Estimated by a model fitted to DFT

cuprite red copper oxide, diffusion of interstitial aluminum, q = +3 by ML-predicted HSE06 → migration barrier 0.73 eV
HfZrO4 [Pc], Mg on Zr's site next to Ta on Hf's site, an ordered alloy by ML-HSE06 (remark: shallow levels aren't counted) → transition level ε(2+/1+) measured from the VBM 0.63 eV
zinc monoselenide, Cu_Zn–Si_Zn pair by ML-estimated HSE06 (remark: shallow levels aren't counted) → transition level ε(1+/1−) measured down from the CBM 0.07 eV
zirconium(IV) silicate [No. 141], Br_O–Ga_O pair by ML-estimated HSE06 → complex binding energy ((Br_O-Ga_O)•• from Br_O• + Ga_O•, positive = bound) 0.59 eV
2H-moly disulfide, Sr_Mo–Li_i pair by ML-estimated HSE06 → complex binding energy ((Sr_Mo-Li_i)• from Sr_Mo× + Li_i•, positive = bound) 0.36 eV
zincblende boron nitride, As_B–Si_B pair by ML-estimated HSE06 (remark: shallow levels aren't counted) → transition level ε(1+/1−) measured from the VBM 4.88 eV
β-trisilicon tetranitride [No. 176], Mn_Si–Cr_i pair by estimated HSE06 → complex binding energy ((Mn_Si-Cr_i)′′ from Mn_Si′′ + Cr_i×, positive = bound) 1.14 eV
2H-tungsten(IV) selenide [No. 194], Mg_W–O_i pair by estimated HSE06 (remark: shallow levels aren't counted) → transition level ε(1−/2−) measured down from the CBM 0.61 eV
C54 titanium disilicide, diffusion of silicon-site palladium via silicon vacancies by ML-r2SCAN → migration barrier 1.22 eV
c-diindium trioxide, W_In–N_i pair by surrogate HSE06 → complex binding energy (neutral pair from neutral constituents, positive = bound) 2.62 eV
calcium difluoride [No. 225], nitrogen at the fluorine position adjacent to interstitial vanadium by ML-HSE06 (remark: shallow levels aren't counted) → transition level ε(1+/0) measured from the VBM 4.48 eV
gallium mononitride, Hf_Ga–C_i pair by estimated HSE06 → complex binding energy ((Hf_Ga-C_i)••• from Hf_Ga• + C_i••, positive = bound) -0.84 eV